# ML estimates for materials that may not exist

Formula, Functional, Remark, Density [g/cm³]
Al0.7Si0.3O1.37N0.19 glass, ML-r2SCAN+rVV10, a learned potential made the glass, 2.95
(P2O5)0.208(B2O3)0.181(SiO2)0.319(ZrO2)0.292 glass, ML-r2SCAN+rVV10, a learned potential made the glass, 2.84
Ge37Te42Se21 glass (at.%), ML-r2SCAN+rVV10, a learned potential made the glass, 5.07
(Nb2O5)0.554(Ga2O3)0.232(WO3)0.214 glass, ML-r2SCAN+rVV10, a learned potential made the glass, 4.44
Ti21Sb54Se11S14 glass (at.%), ML-r2SCAN+rVV10, a learned potential made the glass, 5.38
amorphous As53Zn23Ga13W11 oxide, ML-r2SCAN+rVV10, a learned potential made the glass, 4.79
Hf0.76Si0.24O1.41N0.4 glass, ML-r2SCAN+rVV10, a learned potential made the glass, 8.11
amorphous Ti51Hf27Zr22 oxide, ML-r2SCAN+rVV10, a learned potential made the glass, 5.88
Y32Zr7Sb26Se35 glass (at.%), ML-r2SCAN+rVV10, a learned potential made the glass, 5.54
(SiO2)0.519(B2O3)0.193(Li2O)0.163(Al2O3)0.126 glass, ML-r2SCAN+rVV10, a learned potential made the glass, 2.26
Si0.8La0.2O1.09N0.54 glass, ML-r2SCAN+rVV10, a learned potential made the glass, 3.57
amorphous Si52Te48, ML-r2SCAN+rVV10, a learned potential made the glass, 4.03
Ga34Nb30Sb14Se22 glass (at.%), ML-r2SCAN+rVV10, a learned potential made the glass, 6.39
Ge24Te76 glass (at.%), ML-r2SCAN+rVV10, a learned potential made the glass, 5.42
(Ta2O5)0.351(BaO)0.649 glass, ML-r2SCAN+rVV10, a learned potential made the glass, 6.62
Ge26Si45Se29 glass (at.%), ML-r2SCAN+rVV10, a learned potential made the glass, 3.83
"ZrO2–GeO2 glass (67 mol% ZrO2, 33 mol% GeO2)", ML-r2SCAN+rVV10, a learned potential made the glass, 5.09
Ga24Te33Se43 glass (at.%), ML-r2SCAN+rVV10, a learned potential made the glass, 5.03
In23Sb6Te32Se39 glass (at.%), ML-r2SCAN+rVV10, a learned potential made the glass, 5.57
amorphous Si65Al23Ca12 oxide, ML-r2SCAN+rVV10, a learned potential made the glass, 2.48
Al0.58Si0.35Ba0.07O0.41N0.82 glass, ML-r2SCAN+rVV10, a learned potential made the glass, 3.33
amorphous Si83Al8Ba6La3 oxynitride with 39% N, ML-r2SCAN+rVV10, a learned potential made the glass, 3.05
amorphous Cu54B46 oxide, ML-r2SCAN+rVV10, a learned potential made the glass, 3.85
Al76Pd24 glass (at.%), ML-r²SCAN, a learned potential made the glass, 4.73